Surrogate-model predictions

formula; functional; remark; work of interfacial separation [J m⁻²]
cubic CsPbBr₃(110) deposited on MoSe₂(0001); ML-r2SCAN+rVV10; -; 0.21
Pm-3m LiTl(100) on Pm-3m HfRu(100); ML-r2SCAN+rVV10; -; 2.73
ScSe(100) deposited on Li₂O(111); ML-r2SCAN+rVV10; this method failed a lab check: work of separation; 0.5
Cu₂MgSiSe₄(010) deposited on YCuS₂(001); ML-r2SCAN+rVV10; -; 0.44
Ti(0001) deposited on Si₂N₂O(010); ML-r2SCAN+rVV10; this method failed a lab check: work of separation; 3.53
PrMg₂(110) deposited on InAs(110); ML-r2SCAN+rVV10; this method failed a lab check: work of separation; 1.97
TaGe₂(0001) deposited on Mg₂Si(110); ML-r2SCAN+rVV10; this method failed a lab check: work of separation; 1.86
NbRu(101) deposited on AuSn(101̄0); ML-r2SCAN+rVV10; -; 2.74
Rh₂P(111) deposited on SrGa₄(101); ML-r2SCAN+rVV10; -; 2.33
Cmcm TaB(111) on Cmcm ScGe(111); ML-r2SCAN+rVV10; -; 3.26
PtIn₂(111) deposited on V₃Sb(111); ML-r2SCAN+rVV10; -; 2.53
P63/mmc Ti3Al(0001) on Cmcm SnSe(010); ML-r2SCAN+rVV10; this method failed a lab check: work of separation; 2.22